Learned estimates of DFT results for real and hypothetical materials (not simulated directly).

crystal, space group, method, result
C₁₀H₁₂CdCl₂AgN₄O₇, No. 2, ML-r²SCAN+rVV10, m*_DOS (electrons) 10.8 m_0
Sr3VInHgSe7, Pm, ML-DD-r²SCANH with spin-orbit coupling, Eg^dir − Eg (DD-r2SCANH) 0.033 eV
Mg₃RhCu₂In₃, No. 189, ML-r2SCAN meta-GGA, energy of the lowest-lying plasmon 12.4 eV
Hg₂CdO₂(TeO₄), No. 2, ML-r2SCAN meta-GGA, bulk modulus (K) 68 GPa
Lu4GeO, Imma, ML-r2SCAN meta-GGA, λ_dip (reflectance) 514 nm
Ca₂Al₁₅Bi₉O₄₀, No. 31, ML-r2SCAN meta-GGA, highest phonon frequency ω_max 853 cm^-1
LaNb₄InCu₂O₁₅, No. 9, ML-r2SCAN meta-GGA, energy advantage of parallel spin alignment over the best alternative arrangement -2 meV per magnetic atom
Pm-3m ScAl₃(100) grown on Cmcm CaTi₂O₄(001), -, ML-r²SCAN+rVV10, Φ(film) − Φ(substrate) 1.42 eV
CoAsO₄, No. 74, ML-r²SCAN+U, phonon free energy Fph(100 K) 86.3 meV atom⁻¹
Mn4VInBr11, Pnma, ML-r²SCAN+U+rVV10, pressure coefficient of the band gap dE_g/dP -78 meV/GPa
PS, P21/c, ML-r²SCAN + spin-orbit coupling, Eg (r2SCAN+SOC) 2.57 eV
Ru2ZrIn, P4/mmm, ML-r2SCAN meta-GGA, maximum ρλ over the transport axes 14.5 ×10⁻¹⁶ Ω m²